Surrogate-model predictions

surrogate HSE06 predicts that F(O) diffusing via V(O), q = +1 in TiO2 [I41/amd] (anatase) has a migration barrier of 2.5 eV.

estimated r2SCAN gives Pd hopping via vacancies in TiSi2 [Fddd] (C54, on Si's site, paired with a vacancy of Si) a migration enthalpy of 1.22 eV.

surrogate r2SCAN predicts that Ba_Ni bound to a nearest-neighbour Ni vacancy in NiSi2 [Fm-3m] (fluorite-type) has an energy barrier for diffusion (excluding formation) of 3.6 eV.

ML-predicted HSE06 gives interstitial As [-1] in ZrO2 (tetragonal) a hopping barrier for long-range diffusion of 0.9 eV.

ML-estimated r2SCAN predicts that migration of interstitial S in ZrSiO4 [I41/amd] (zircon-type, charge -2) has a long-range migration barrier of 0.36 eV.

ML-estimated HSE06 gives Mn(i)(+1) in HfO2 (monoclinic) a migration energy of 3.09 eV.

estimated r2SCAN gives Co_int, q = 0 in bixbyite Sc2O3 a migration energy of 0.73 eV.

surrogate HSE06 predicts that Ga migration by the interstitial mechanism in LiTaO3 [R3c] (rhombohedral, charge +1) has a kinetic barrier to long-range diffusion of 1.07 eV.